A fitted model's guesses for real and hypothetical materials (not first-principles results).

[ML-r2SCAN meta-GGA] (001)-oriented BaCdAsF surface (P4/nmm): ionization potential = 3.4 eV
[ML-r2SCAN meta-GGA] (010)-oriented ordered Ga0.25Al0.75As surface (Pmn2_1): ionization potential = 5.5 eV
[ML-r2SCAN meta-GGA] (101)-oriented Ba4Ti3CN8 surface (Pnma): ionization potential = 2.5 eV
[ML-r2SCAN meta-GGA] La2O2(TeO3) (P2_1/c), (100) surface plane: ionization potential = 5.6 eV
[ML-r²SCAN+rVV10] (210)-oriented Yb2O3 surface (Pbca): ionization potential = 5.3 eV
[ML-r2SCAN meta-GGA] LiBi2RuO6 (P21/c), (010) surface: ionization potential = 5.4 eV
[ML-r2SCAN meta-GGA] (001)-oriented Cs2MgTiZnS4 surface (P-1): ionization potential = 1.8 eV
[ML-r2SCAN meta-GGA] Cs3Re2AgO9 (P21), (100) surface: ionization potential = 4.7 eV
[ML-r²SCAN+rVV10] (20-21)-oriented Cs3Bi2Cl9 surface (P-3m1): ionization potential = 6.5 eV
[ML-r2SCAN meta-GGA] (010)-oriented Ca2MnO4 surface (Pbam): ionization potential = 4.0 eV
[ML-r²SCAN+rVV10] (02-21)-oriented ordered AlSb0.75P0.25 surface (R3): ionization potential = 5.2 eV
[ML-r2SCAN meta-GGA] (110)-oriented KBa2LaF8 surface (I4/mmm): ionization potential = 7.4 eV
[ML-r²SCAN+rVV10] (010)-oriented orthorhombic FeAlO3 surface: ionization potential = 6.5 eV
[ML-r²SCAN+rVV10] Na3Sc5O9 (C2/c), (102) surface: ionization potential = 5.1 eV
[ML-r2SCAN meta-GGA] Y2MoSiO8 (I-4), (210) surface: ionization potential = 6.9 eV
[ML-r2SCAN meta-GGA] NF3 (R3m), (11-20) surface: ionization potential = 9.1 eV
[ML-r²SCAN+rVV10] MgInGaGeAs4 (I-42m), (102) surface: ionization potential = 5.2 eV
[ML-r2SCAN meta-GGA] Ag3GaSiO5 (P-4), (001) surface: ionization potential = 5.5 eV
[ML-r2SCAN meta-GGA] (001)-oriented Ca2GaTaO6 surface (P2_1/m): ionization potential = 6.0 eV
[ML-r2SCAN meta-GGA] (100)-oriented AlN surface (P4_2/mnm): ionization potential = 5.7 eV
[ML-r²SCAN+rVV10] K2(NO3)(N3) (Amm2), (102) surface plane: ionization potential = 4.6 eV
[ML-r2SCAN meta-GGA] (010)-oriented NbTaAu2Sb2 surface (Pmn2_1): ionization potential = 4.6 eV
[ML-r²SCAN+U] CuP2O4 (P42/mbc), (100) surface: ionization potential = 6.5 eV
[ML-r2SCAN meta-GGA] (001)-oriented Cs3AsS4 surface (P-42_1c): ionization potential = 4.2 eV
[ML-r2SCAN meta-GGA] (100)-oriented LiTa3O8 surface (Immm): ionization potential = 7.6 eV
[ML-r2SCAN meta-GGA] (100)-oriented anti-PbCl2-type Rb2S surface: ionization potential = 2.5 eV
[ML-r²SCAN+rVV10] (011)-oriented CdBe3S4 surface (P2_1): ionization potential = 6.6 eV
[ML-r²SCAN+U+rVV10] TiO(SO4) (P4/n), (001) surface: ionization potential = 9.3 eV
[ML-r2SCAN meta-GGA] (111)-oriented TeSe2O6 surface (Pa-3): ionization potential = 6.3 eV
[ML-r2SCAN meta-GGA] (010)-oriented Co5O4F2 surface (Pmn2_1): ionization potential = 4.5 eV
[ML-r2SCAN meta-GGA] Mg2NiW2TeO12 (P2/c), (102) surface: ionization potential = 7.3 eV
[ML-r²SCAN+rVV10] (101)-oriented SnAgSF surface (P4/nmm): ionization potential = 4.7 eV